Estimated by a model fitted to DFT

Formula	Functional	Remark	Work of separation [J/m²]
cubic Au (110) on cubic Cu3VSe4 (110)	surrogate r2SCAN+rVV10	this method failed a lab check: work of separation	1.15
cubic ScS (100) on orthorhombic ZrO2 (100)	surrogate r2SCAN+rVV10	this method failed a lab check: work of separation	1.79
Sb(0001) on Mo2B(101) (CuAl2 structure)	surrogate r2SCAN+rVV10	this method has passed no lab check, and failed one on pairs that react	2.33
orthorhombic CaAg (001) on cubic Rh (110)	surrogate r2SCAN+rVV10	-	3.13
Pm-3m Sc3InN(100) on I41/amd ScPO4(110)	surrogate r2SCAN+rVV10	this method failed a lab check: work of separation	1.35
cubic NbRh3 (110) on hexagonal WC (10-10)	surrogate r2SCAN+rVV10	-	4.81
Be (0001)/CdF2 (110) (fluorite type) interface	surrogate r2SCAN+rVV10	this method failed a lab check: a work of adhesion's change between two substrates	1.3
rhombohedral Ba3Nb2O8 (0001) on cubic KMnF3 (111)	surrogate r2SCAN+rVV10	-	0.73
cubic YH2 (111) on monoclinic NbAs2 (001)	surrogate r2SCAN+rVV10	-	2.27
Cmcm NiB(110) on I4/mmm Bi2O2Se(103)	surrogate r2SCAN+rVV10	this method failed a lab check: work of separation	1.56
orthorhombic MoO3 (100) on cubic Rb2S (110)	surrogate r2SCAN+rVV10	-	0.58
cubic CdS (100) on cubic MgAl2O4 (100)	surrogate r2SCAN+rVV10	-	2.07